Learned estimates of DFT results (not calculations).

## body-centered cubic molybdenum, dilute solid solution of gallium
ML-r2SCAN results
heat of solution ΔH_sol from the pure element: -0.22 eV

## amorphous Hf86Al9Ta5 oxide
ML-r²SCAN+rVV10 results
remark: a learned potential made the glass
mass density: 9.06 g/cc

## B12H34Br2N4O2P2Pt [No. 2]
ML-r²SCAN+rVV10 results
bulk modulus B: 10.8 GPa

## LiTl2TiCl6 [No. 12]
ML-HSE06 results
ion-clamped dielectric constant: 3.69

## cadmium selenide/Al0.375In0.625As heterojunction on a (110) CdSe0.6875Te0.3125 substrate
ML-HSE06 with spin–orbit coupling results
remark: this method failed a lab check
valence band offset of CdSe with respect to In0.625Al0.375As: -0.77 eV

## molybdenum ditelluride monolayer–a-Sn0.6Hf0.4O2 interface
ML-r²SCAN with hybrid band edges results
remark: a learned potential made the glass; this method failed a lab check
conduction band offset of Sn0.6Hf0.4O2 with respect to MoTe2: -0.54 eV

## In0.4375Al0.5625As0.375Sb0.625/Ga0.125Al0.875Sb heterojunction on a (110) Hg0.3125Mg0.6875Se substrate
ML-HSE06 with spin–orbit coupling results
remark: this method failed a lab check
conduction band offset of Al0.875Ga0.125Sb with respect to In0.4375Al0.5625As0.375Sb0.625: 0.10 eV

## C6H15BrF2O4 [P21]
ML-r²SCAN+rVV10 results
estimated energy gap: 5.69 eV

## Zr10Si4Pt [No. 121], (001) facet
ML-r2SCAN results
workfunction: 3.72 eV

## NaInSb [No. 164]
ML-r²SCAN+rVV10 results
heat of formation: -0.34 eV atom⁻¹

## SiSb2Te5 [No. 4], (001) facet
ML-r2SCAN results
ionisation energy: 5.06 eV

## Li2BeAl2Se3S2 [P1]
ML-r²SCAN+rVV10 results
heat of formation: -1.26 eV atom⁻¹

## inverse perovskite Sm3InN, (100) facet
ML-BEEF-vdW, on RPBE's structures results
adsorption energy ΔE_ads of OH calculated with the BEEF-vdW functional: -2.40 eV

## SiPd2Au [I4/mmm], (213) surface
ML-r2SCAN results
specific surface energy: 1.09 J/m²

## Rb3Ba10Cu2V15O50 [No. 10], (001) facet
an ML model of the study of adsorption in HSE06+D4 (starting from r²SCAN's structures) results
HSE06-D4 adsorption energy of NH3: -0.99 eV

## Cu2GeTeS2 [Imm2], S migration by the interstitial mechanism, path: the easiest
ML-HSE06 on a learned potential's paths results
activation energy for migration: 0.50 eV

## NbS on InGaAs2(110)
ML-r²SCAN with HSE06 band edges results
remark: this method failed a lab check
electron barrier height: -0.03 eV

## amorphous zirconium silicon barium strontium oxide (Zr0.72Si0.18Ba0.06Sr0.04O1.9)
ML-r²SCAN+rVV10 results
remark: a learned potential made the glass
elastic modulus (E): 109 GPa

## CsSrO4 [No. 2]
ML-r2SCAN results
bulk modulus B: 34.0 GPa

## Sn6H11NO4 [No. 2]
ML-r²SCAN+rVV10 results
bulk modulus B: 14.6 GPa

## amorphous Mg68Ba16Al12P4 oxide
ML-r²SCAN+rVV10 results
remark: a learned potential made the glass
formation energy: -2.97 eV atom⁻¹

## CaZnSn2Bi3N7 [No. 6], (001) facet
an ML model of the study of adsorption in HSE06 (starting from r²SCAN's structures) results
HSE06 ΔE_ads(H): -0.73 eV

## gallium(010)/γ-LiAlO2-structured lithium aluminate (100)
ML-r²SCAN+rVV10 with HSE06 band edges results
electron barrier height: 2.87 eV

## rubidium hexafluoroscandate [No. 14]
ML-r2SCAN results
bulk modulus B: 33.1 GPa

## amorphous Ge-Sb-Te-Se (21 at.% Sb, 19 at.% Te and 18 at.% Se, balance Ge)
ML-r²SCAN+rVV10 results
remark: a learned potential made the glass
mass density: 5.41 g/cc

## Mg3InSn [No. 11]
ML-r2SCAN results
Drude plasma frequency: 5.84 eV

## Ge2SbAs3 [No. 55], antimony–arsenic anti-site defect pair, charge: 0
ML-r2SCAN results
close anti-site pair energy: 0.26 eV

## Ti2SiO6 [No. 15], (20-1) facet
ML-r2SCAN results
specific surface energy: 0.88 J/m²

## Tl3Ti on amorphous HfO2
ML-r2SCAN results
remark: a learned potential made the glass
W_sep (unrelaxed): 1.04 J/m²

## MgAu/silicon(110) Schottky contact
ML-r2SCAN results
interfacial energy γ: 0.94 J/m²

## Yb2InGe [C222]
ML-r2SCAN results
G-modulus: 33.2 GPa

## TeMoO6 [No. 2]
ML-r²SCAN+U results
remark: without LO-TO splitting
top zone-centre optical mode: 954 cm-1